Rough figures, taken from calculations and perturbed at random.

This section concerns an interstitial F atom paired with an interstitial H atom in diamond cubic silicon (#227), whose binding energy for Fermi energy at the valence band edge (> 0 is attractive) in approximate HSE06 is about -0.4 eV.
When substitutional As paired with substitutional In in diamond cubic silicon is treated with approximate r2SCAN, the binding energy for (As(Si)-In(Si))^{0} from As(Si)^{1+} + In(Si)^{1-} (> 0 is attractive) is about 0.6 eV.
[approximate HSE06] The binding energy for Fermi level at the host's own trapped hole's level (> 0 is attractive) for a Hf vacancy paired with an interstitial Li atom in monoclinic hafnium oxide (remark: the host may rearrange around v_Hf–Li_i(+2); a lower state of v_Hf–Li_i(+2) may be missing; v_Hf(+1) can rearrange into a lower defect; the host may rearrange around v_Hf(+1); a lower state of v_Hf(+1) may be missing) is about 1.7 eV.
If you need the binding energy for (Sb(Sn)-V(Sn))^{3-} from Sb(Sn)^{1+} + V(Sn)^{4-} (> 0 is attractive) for Sb substituting for Sn paired with a Sn vacancy in rutile tin dioxide (remark: Sb_Sn–v_Sn can rearrange into a lower defect; v_Sn(-4) may not be converged; v_Sn can rearrange into a lower defect), approximate r2SCAN gives 1.7 eV.
The entry for Mg substituting for Hf paired with Sc substituting for Hf in monoclinic hafnium oxide (#14) (remark: the host may rearrange around Mg_Hf(+1)) records the approximate HSE06 binding energy for (Mg(Hf)-Sc(Hf))^{0} from Mg(Hf)^{1+} + Sc(Hf)^{1-} (> 0 is attractive) as about 0.43 eV.
Note on Sn on Ga's site next to Sn on Ga's site in beta-Ga2O3 (C2/m): binding energy for (Sn(Ga)-Sn(Ga))^{2+} from Sn(Ga)^{1+} + Sn(Ga)^{1+} (> 0 is attractive) with approximate HSE06 is -0.48 eV.
With exchange and correlation described by approximate r2SCAN, the binding energy for (O(C)-N(i))^{0} from O(C)^{1+} + N(i)^{1-} (> 0 is attractive) for O substituting for C paired with an interstitial N atom in 4H-silicon carbide (#186) (remark: O_C–N_i(0) can rearrange into a lower defect; O_C–N_i can rearrange into a lower defect; N_i can rearrange into a lower defect) is about 3.01 eV.
Using approximate HSE06, we find that the binding energy for Fermi energy at the valence band edge (> 0 is attractive) for a vacancy of Ga next to interstitial H in zinc-blende GaSb (F-43m) is 0.65 eV.
Result for O on the N site paired with a Si vacancy in sinoite (disilicon dinitride oxide) (remark: O_N–v_Si can rearrange into a lower defect; v_Si(-3) may not be converged; v_Si can rearrange into a lower defect), approximate r2SCAN level, binding energy for (O(N)-V(Si))^{2-} from O(N)^{1+} + V(Si)^{3-} (> 0 is attractive): about 4.73 eV.
Result for C substituting for Si paired with an interstitial H atom in beta-silicon nitride, approximate HSE06 level, binding energy for Fermi energy at the valence band edge (> 0 is attractive): about 0.84 eV.
